Fm-3m PrN(100) on P3221 SiO2(10-10) was studied in ML-r2SCAN+rVV10 with HSE06 band edges (remark: 4f levels left out), where its barrier height for electrons going from SiO$_{2}$ to PrN equals -3.74 eV.

cubic zinc selenide (110)/trigonal BaMg$_{2}$P$_{2}$(0001) was studied in ML-r2SCAN+rVV10 with HSE06 band edges, where its barrier height for electrons going from BaMg$_{2}$P$_{2}$ to ZnSe equals 0.19 eV.

Fm-3m BaF2(110) on Pm-3m BaSnO3(110) was studied in ML-r2SCAN+rVV10 with HSE06 band edges, where its barrier height for electrons going from BaSnO$_{3}$ to BaF$_{2}$ equals 3.86 eV.

Within ML-r2SCAN+rVV10 with HSE06 band edges, hexagonal copper scandium oxide (10-10)/tetragonal barium calcium tungstate (112) is found to have a barrier height for electrons going from Ba$_{2}$CaWO$_{6}$ to CuScO$_{2}$ of 1.39 eV.

Within ML-r2SCAN+rVV10 with HSE06 band edges, tetragonal BaCu$_{2}$O$_{2}$(100)/cubic strontium sulfide (100) is found to have a barrier height for electrons going from SrS to BaCu$_{2}$O$_{2}$ of -0.34 eV.

C2/c ZrMo2O8(20-1) on Pm-3m KMgF3(110) was studied in ML-r2SCAN+rVV10 with HSE06 band edges, where its barrier height for electrons going from KMgF$_{3}$ to ZrMo$_{2}$O$_{8}$ equals -3.54 eV.

Pm-3m PbTiO3(100) on I4/mcm RbN3(001) was studied in ML-r2SCAN+rVV10 with HSE06 band edges, where its barrier height for electrons going from RbN$_{3}$ to PbTiO$_{3}$ equals -2.26 eV.

Within ML-r2SCAN+rVV10 with HSE06 band edges, F-43m CdSe(110) on P4/nmm ThOS(001) is found to have a barrier height for electrons going from ThOS to CdSe of 0.25 eV.

Cmce P(010) on Pm-3m SrTiO3(100) was studied in ML-r2SCAN+rVV10 with HSE06 band edges, where its barrier height for electrons going from SrTiO$_{3}$ to P equals -0.99 eV.

Within ML-r2SCAN+rVV10 with HSE06 band edges, zircon-type gadolinium vanadate (100)/rhombohedral germanium telluride (11-20) (remark: 4f levels left out) is found to have a barrier height for electrons going from GeTe to GdVO$_{4}$ of -0.30 eV.

Within ML-r2SCAN+rVV10 with HSE06 band edges, orthorhombic strontium pyrotantalate (010)/hexagonal tungsten disulfide (0001) is found to have a barrier height for electrons going from WS$_{2}$ to Sr$_{2}$Ta$_{2}$O$_{7}$ of 0.92 eV.

Within ML-r2SCAN+rVV10 with HSE06 band edges, Fm-3m ZrO2(111) on Fm-3m CaF2(110) is found to have a barrier height for electrons going from CaF$_{2}$ to ZrO$_{2}$ of -2.07 eV.

hexagonal molybdenum diselenide (0001)/antifluorite lithium oxide (111) was studied in ML-r2SCAN+rVV10 with HSE06 band edges, where its barrier height for electrons going from Li$_{2}$O to MoSe$_{2}$ equals -4.95 eV.

PbFCl-type lanthanum fluorosulfide (001)/sodalite-type tetracalcium trialuminate (100) was studied in ML-r2SCAN+rVV10 with HSE06 band edges, where its barrier height for electrons going from Ca$_{4}$Al$_{6}$O$_{13}$ to LaSF equals -2.52 eV.

Fd-3m La2Hf2O7(110) on F-43m VRuP(110) was studied in ML-r2SCAN+rVV10 with HSE06 band edges, where its barrier height for electrons going from VRuP to La$_{2}$Hf$_{2}$O$_{7}$ equals 1.47 eV.

F-43m InP(100) on P-62m SrAs(10-10) was studied in ML-r2SCAN+rVV10 with HSE06 band edges, where its barrier height for electrons going from SrAs to InP equals 0.34 eV.

Within ML-r2SCAN+rVV10 with HSE06 band edges, tetragonal tungsten trioxide (001)/γ-Bi$_{2}$MoO$_{6}$(100) is found to have a barrier height for electrons going from Bi$_{2}$MoO$_{6}$ to WO$_{3}$ of -2.30 eV.

triclinic calcium pyrovanadate (001)/cubic calcium telluride (100) was studied in ML-r2SCAN+rVV10 with HSE06 band edges, where its barrier height for electrons going from CaTe to Ca$_{2}$V$_{2}$O$_{7}$ equals -1.21 eV.

Within ML-r2SCAN+rVV10 with HSE06 band edges, Pm-3m Ca3PN(110) on Fddd Sc2Te3(001) is found to have a barrier height for electrons going from Sc$_{2}$Te$_{3}$ to Ca$_{3}$PN of 1.30 eV.

Within ML-r2SCAN+rVV10 with HSE06 band edges, trigonal zirconium diselenide (0001)/silicon carbide (110) [F-43m] is found to have a barrier height for electrons going from SiC to ZrSe$_{2}$ of -0.53 eV.

P42/nmc ZrO2(001) on Cmc21 Bi2SiO5(100), fit 2 was studied in ML-r2SCAN+rVV10 with HSE06 band edges, where its barrier height for electrons going from Bi$_{2}$SiO$_{5}$ to ZrO$_{2}$ equals 1.31 eV.

titanium dioxide (112) [I4$_{1}$/amd]/silica(001) [P4$_{1}$2$_{1}$2] was studied in ML-r2SCAN+rVV10 with HSE06 band edges, where its barrier height for electrons going from SiO$_{2}$ to TiO$_{2}$ equals -3.39 eV.

P61 In2Se3(10-10) on C2/m HgCdO2(100) was studied in ML-r2SCAN+rVV10 with HSE06 band edges, where its barrier height for electrons going from HgCdO$_{2}$ to In$_{2}$Se$_{3}$ equals 0.64 eV.

cubic platinum diphosphide (100)/zircon-type NbBO$_{4}$(110) was studied in ML-r2SCAN+rVV10 with HSE06 band edges, where its barrier height for electrons going from NbBO$_{4}$ to PtP$_{2}$ equals 0.25 eV.